Machine-learning estimates, not calculations

{"formula": "diamond-cubic C", "case": "diffusion of the Al_C-v_C complex, 1- charge state", "xc": "ML-estimated DFT (r2SCAN)", "migration barrier [eV]": 8.09}
{"formula": "wurtzite AlN", "case": "N self-interstitial neighboring Cl replacing N (N_i–Cl_N)", "xc": "ML-predicted hybrid DFT (HSE06)", "binding energy (positive if they attract) (Fermi level at mid-gap) [eV]": 1.76}
{"formula": "4H-SiC", "case": "diffusion of the N_Si-v_Si complex, 3+ charge state", "xc": "ML-DFT (r2SCAN)", "migration barrier [eV]": 6.35}
{"formula": "monoclinic ZrO2", "sg": "P2_1/c, #14", "case": "Cu replacing Zr neighboring Ba replacing Zr (Cu_Zr–Ba_Zr)", "xc": "estimated hybrid DFT (HSE06)", "binding energy (positive if they attract) (Ba_Zr(-2) + Cu_Zr(-3) → Ba_Zr–Cu_Zr(-5)) [eV]": -0.42}
{"formula": "h-BN", "case": "Hf replacing B neighboring Al replacing B (Hf_B–Al_B)", "xc": "estimated hybrid DFT (HSE06)", "binding energy (positive if they attract) (Al_B(0) + Hf_B(-1) → Al_B–Hf_B(-1)) [eV]": 1.11}
{"formula": "rutile GeO2", "sg": "P4_2/mnm, #136", "case": "Mn interstitial defect neighboring a Ge vacancy defect (Mn_i–v_Ge)", "xc": "ML-predicted hybrid DFT (HSE06)", "binding energy (positive if they attract) (between neutral defects) [eV]": 7.78}
{"formula": "alpha-GaN", "case": "Y replacing Ga neighboring Te replacing N (Y_Ga–Te_N)", "xc": "ML-predicted hybrid DFT (HSE06)", "binding energy (positive if they attract) (Te_N(+1) + Y_Ga(0) → Te_N–Y_Ga(+1)) [eV]": -0.02}
{"formula": "zinc blende ZnTe", "case": "migration of the Hf interstitial, neutral charge state", "xc": "estimated DFT (r2SCAN)", "migration barrier [eV]": 1.41}
{"formula": "wurtzite ZnO", "case": "K interstitial defect neighboring Sn replacing Zn (K_i–Sn_Zn)", "xc": "ML-hybrid DFT (HSE06)", "binding energy (positive if they attract) (Sn_Zn(+1) + K_i(+1) → Sn_Zn–K_i(+2)) [eV]": -0.55}
{"formula": "monoclinic HfO2", "case": "C interstitial defect neighboring Ba replacing Hf (C_i–Ba_Hf)", "xc": "estimated hybrid DFT (HSE06)", "remark": "shallow levels aren't counted", "transition level above valence band (-2/-3) [eV]": 4.2}
{"formula": "θ-Al2O3", "case": "migration of the W interstitial, 6+ charge state", "xc": "ML-DFT (r2SCAN)", "migration barrier [eV]": 2.72}
{"formula": "diamond cubic Si", "sg": "Fd-3m", "case": "Cd on Si's site next to Pd on Si's site", "xc": "surrogate hybrid DFT (HSE06)", "remark": "shallow levels aren't counted", "transition level above valence band (+1/0) [eV]": 0.13}
{"formula": "zircon-type HfSiO4", "case": "O-on-Si antisite defect neighboring Cl replacing O (O_Si–Cl_O)", "xc": "ML-hybrid DFT (HSE06)", "binding energy (positive if they attract) (Cl_O(+1) + O_Si(+1) → Cl_O–O_Si(+2)) [eV]": 1.38}
{"formula": "HfZrO4", "sg": "Pc, #7", "case": "Te replacing O neighboring Sc replacing Zr (Te_O–Sc_Zr), atomically ordered alloy", "xc": "ML-hybrid DFT (HSE06)", "remark": "shallow levels aren't counted", "transition level above valence band (-1/-3) [eV]": 5.37}
{"formula": "InGaZnO4", "sg": "P2/m, #10", "case": "Sn replacing In neighboring Re replacing Ga (Sn_In–Re_Ga), atomically ordered alloy", "xc": "estimated hybrid DFT (HSE06)", "remark": "shallow levels aren't counted", "transition level below conduction band (+2/+1) [eV]": 0.4}
{"formula": "tetragonal SrTiO3", "sg": "I4/mcm", "case": "Sn on Sr's site next to Ti on O's site", "xc": "ML-predicted hybrid DFT (HSE06)", "binding energy (positive if they attract) (Fermi level at mid-gap) [eV]": 0.28}
{"formula": "zinc blende GaAs", "sg": "F-43m, #216", "case": "Zr replacing Ga neighboring Zn replacing Ga (Zr_Ga–Zn_Ga)", "xc": "surrogate hybrid DFT (HSE06)", "binding energy (positive if they attract) (Zn_Ga(-1) + Zr_Ga(+1) → Zn_Ga–Zr_Ga(0)) [eV]": 0.32}
{"formula": "alpha-Ge", "case": "N interstitial defect neighboring a substitutional Bi atom (N_i–Bi_Ge)", "xc": "ML-predicted hybrid DFT (HSE06)", "remark": "shallow levels aren't counted", "transition level above valence band (+1/0) [eV]": 0.15}
{"formula": "cubic Sc2O3", "case": "Sc vacancy defect neighboring Hf replacing Sc (v_Sc–Hf_Sc)", "xc": "surrogate hybrid DFT (HSE06)", "binding energy (positive if they attract) (Hf_Sc(+1) + v_Sc(+1) → Hf_Sc–v_Sc(+2)) [eV]": 0.11}
{"formula": "rhombohedral perovskite LaAlO3", "case": "Y replacing Al neighboring Sr replacing La (Y_Al–Sr_La)", "xc": "ML-hybrid DFT (HSE06)", "remark": "shallow levels aren't counted", "transition level above valence band (+2/+1) [eV]": 0}
{"formula": "α-quartz SiO2", "sg": "P3221", "case": "interstitial Cu next to interstitial F", "xc": "estimated hybrid DFT (HSE06)", "binding energy (positive if they attract) (Cu_i(+1) + F_i(-1) → Cu_i–F_i(0)) [eV]": 1.45}
{"formula": "beta-Si3N4", "sg": "P63/m", "case": "Al on Si's site next to Al on Si's site", "xc": "ML-hybrid DFT (HSE06)", "remark": "shallow levels aren't counted", "transition level above valence band (-1/-2) [eV]": 1.58}
{"formula": "zinc-blende AlAs", "sg": "F-43m", "case": "As on Al's site next to Sn on Al's site", "xc": "ML-predicted hybrid DFT (HSE06)", "binding energy (positive if they attract) (As_Al(+1) + Sn_Al(+1) → As_Al–Sn_Al(+2)) [eV]": -0.28}
{"formula": "CaF2", "sg": "Fm-3m, #225", "case": "Ca vacancy defect neighboring C replacing F (v_Ca–C_F)", "xc": "ML-predicted hybrid DFT (HSE06)", "binding energy (positive if they attract) (between neutral defects) [eV]": 8.8}